Machine-learning estimates, not calculations

cubic Sc3InN (110) on orthorhombic Zn2SnO4 (100) [spinel (110)]; ML-estimated r2SCAN+rVV10 (remark: this method failed a lab check: work of separation); work of separation 3.7 J m-2
La (001) deposited on ZrN (110) (rock salt structure); ML-estimated r2SCAN+rVV10 (remark: this method has passed no lab check, and failed one on pairs that react); work of separation 2.9 J m-2
rhombohedral La4Ti3O12 (0001) on orthorhombic BiTaO4 (010); ML-estimated r2SCAN+rVV10; work of separation 1.1 J m-2
rhombohedral Bi4Se3 (0001) on monoclinic SrSiO3 (10-1); ML-estimated r2SCAN+rVV10 (remark: this method failed a lab check: work of separation); work of separation 0.4 J m-2
hexagonal PtSn (10-10) on hexagonal Ta2GaC (0001); ML-estimated r2SCAN+rVV10; work of separation 3.3 J m-2
rhombohedral Bi (01-12) on chalcopyrite CaGeN2 (110); ML-estimated r2SCAN+rVV10 (remark: this method failed a lab check: work of separation); work of separation 0.7 J m-2
Pb(001) on CaWO4(001) (scheelite structure); ML-estimated r2SCAN+rVV10 (remark: this method failed a lab check: a work of adhesion's change between two substrates); work of separation 0.3 J m-2
CsCl-type ErMg (111) on cubic SiC2N4 (111); ML-estimated r2SCAN+rVV10 (remark: this method failed a lab check: work of separation); work of separation 2.1 J m-2
Pm-3m ScRh3(110) on P63/mmc Zn(0001); ML-estimated r2SCAN+rVV10; work of separation 3.7 J m-2
pyrochlore Bi2Ru2O7 (110) on rhombohedral Ni3Se2 (11-20); ML-estimated r2SCAN+rVV10; work of separation 2.3 J m-2
P-6m2 WC(10-11) on Pnma Ni2Ge(100); ML-estimated r2SCAN+rVV10; work of separation 4.2 J m-2
Pm-3m KHgF3(100) on Immm Na2PtO2(010); ML-estimated r2SCAN+rVV10; work of separation 1.9 J m-2
Pm-3m ThRh3(100) on R-3c CaCO3(10-14); ML-estimated r2SCAN+rVV10 (remark: this method failed a lab check: work of separation); work of separation 0.8 J m-2
yellow TlI (010) on tetragonal CdSiAs2 (110); ML-estimated r2SCAN+rVV10; work of separation 0.3 J m-2
cubic SrMg (100) on SnSe (100) (Pnma); ML-estimated r2SCAN+rVV10 (remark: this method failed a lab check: work of separation); work of separation 1.3 J m-2
cubic Laves phase YNi2 (110) on face-centered cubic Au (111); ML-estimated r2SCAN+rVV10; work of separation 3.3 J m-2